Estimates, from a fitted model

# ML-estimated elastic constant C12 [GPa]; ML-estimated Debye temperature [K]; ML-estimated α_L [10⁻⁶/K]; ML-estimated thermal conductivity κ [W/m·K]; ML-estimated energy of formation [eV/at.]
Ta0.37Mo0.63S2 | 59, 280, 9.5, 15.6, -1.0
FeCu2O4 | 120, 413, 9.7, 4.18, -1.1
Ba2Mg2Si5Ni4O18 | 80, 512, 10.5, 3.44, -2.7
Nb1.8Co1.2 | 140, 369, 9.3, 12.0, -0.12
LuNb3 | 90, 197, 8.5, 17.5, -0.02
Zn10.03Co2.74Cu0.1 | 78, 359, 16.2, 23.7, -0.11
Ba0.5Eu0.5 | 9, 113, 23.6, 6.3, -0.09
Cr0.85Fe0.15 | 90, 561, 10.5, 12.0, 0.08
MnSiNiFe | 160, 460, 11.3, 16.2, -0.38
Li2ReCl6 | 15, 208, 27.8, 1.34, -1.4
cubic KCaF3 | 22, 419, 20.7, 4.36, -3.7
InAsS4 (I-4, No. 82) | 3.4, 202, 12.7, 2.08, -0.34
TiB1.92O0.05 | 64, 1199, 7.0, 95, -1.1
Na2In2As2Se7 | 14, 163, 20.3, 0.76, -0.60
W3Sb7 | 90, 269, 9.9, 6.4, 0.06